Formula  Symmetry  Functional  in-plane (ab) electron effective mass [m₀]
Ni2H2BrClO2  P4/nmm  ML-r2SCAN+U+rVV10  6.1
InMn2Br5  I4/mcm  ML-r2SCAN+rVV10  1.16
BiLi2RbCl6  R-3  ML-r2SCAN+rVV10  0.93
BaSbS2F  P4/nmm  ML-r2SCAN+rVV10  0.089
ZnK2Cs2Sb2  R-3m  ML-r2SCAN+rVV10  0.30
Mo2RbCs3Se8  P-3m1  ML-r2SCAN+rVV10  1.30
VScNi2O6  R3  ML-r2SCAN+U  6.9
Cs3SF  P4/mbm  ML-r2SCAN+rVV10  0.45
Cs2EuI2Br3  I4/mmm  ML-r2SCAN+rVV10  5.8
Si5H4CuO4  P41212  ML-r2SCAN+rVV10  9.8
MgHg2Cs3F9  P-3m1  ML-r²SCAN  0.48
In2Na3K5I6Br6  R-3m  ML-r2SCAN+rVV10  0.98
HfLa2CaO6  R3  ML-r²SCAN  3.2
K3SbTeS3  R3c  ML-r2SCAN+rVV10  0.96
CsClO4  P4/nbm  ML-r2SCAN+U  0.60
KBaSr2NbO6  R-3c  ML-r²SCAN  1.40
VRb2F6  P-3m1  ML-r²SCAN  23.9
GaCa3N3  P63/m  ML-r²SCAN  0.287
Tl2Pb2Ge2O7  P-3  ML-r²SCAN  0.49
C9H27Si3Y  R32  ML-r2SCAN+rVV10  1.78
NaK2AsCl6  R3  ML-r2SCAN+rVV10  1.57
SrAg2GeO4  I-4  ML-r²SCAN  0.34
Cr2SrPb2O6  I4/mmm  ML-r2SCAN+U  0.61
HfNaRbBr6  P-31c  ML-r2SCAN+rVV10  9.0
VPtCrO6  P42nm  ML-r2SCAN+U  1.56
PdCs8I6  I4/mmm  ML-r2SCAN+rVV10  0.97
ScCoSO6  P42nm  ML-r2SCAN+U  1.63
GaSc3K4O8  R-3m  ML-r²SCAN  0.60
VSrRbCl6  P312  ML-r2SCAN+U+rVV10  15.9
NiHgO2  R-3m  ML-r2SCAN+U  0.56
OH4AgTaS4  I-4  ML-r2SCAN+rVV10  1.85
PdAgNaCl6  P312  ML-r2SCAN+rVV10  2.88